Estimated by a model fitted to DFT

We ran ML-estimated r²SCAN+rVV10 on a film of NbAs(001) [I4₁md] on YB₂(10-11) [P6/mmm] and found that its separation work is 3.27 J m-2.

We ran ML-estimated r²SCAN+rVV10 on Pnnm PtGe2(110) on I-42d ZnSnAs2(110) (remark: this method failed a lab check: work of separation) and found that its separation work is 0.92 J m-2.

When a film of YbSi₂(11-20) [P6/mmm] on Ru₅Si₃(010) [Pbam] is calculated with ML-estimated r²SCAN+rVV10, the separation work is 3.63 J m-2.

When a film of ZrB₁₂(111) [Fm-3m] on TiRe(100) [Pm-3m] is calculated with ML-estimated r²SCAN+rVV10, the separation work is 6.18 J m-2.

When a film of V₂GaC(0001) [P6₃/mmc] on V₂C(110) [Pbcn] is calculated with ML-estimated r²SCAN+rVV10, the separation work is 4.92 J m-2.

When a film of TbZn(110) [Pm-3m] on Te(10-10) [P3₁21] is calculated with ML-estimated r²SCAN+rVV10 (remark: this method failed a lab check: work of separation), the separation work is 2.25 J m-2.

When Pm-3m FeCo(110) on I222 Ag2BaSnS4(001) is calculated with ML-estimated r²SCAN+rVV10 (remark: this method failed a lab check: work of separation), the separation work is 1.83 J m-2.

When Pm-3m HoTl(100) on Fd-3m ZrW2(110) is calculated with ML-estimated r²SCAN+rVV10, the separation work is 3.8 J m-2.

We ran ML-estimated r²SCAN+rVV10 on a film of MoP(0001) [P-6m2] on SrBi₂Ta₂O₉(110) [Cmc2₁] (remark: this method failed a lab check: work of separation) and found that its separation work is 1.87 J m-2.

When a film of KHoS₂(0001) [R-3m] on LaSF(001) [P4/nmm] is calculated with ML-estimated r²SCAN+rVV10, the separation work is 0.22 J m-2.

We ran ML-estimated r²SCAN+rVV10 on a film of W₂C(111) [Pbcn] on CdUO₄(010) [Cmmm] (remark: this method failed a lab check: work of separation) and found that its separation work is 2.47 J m-2.

When Pm-3m TbMg(110) on P-3m1 PtSe2(0001) is calculated with ML-estimated r²SCAN+rVV10, the separation work is 1.99 J m-2.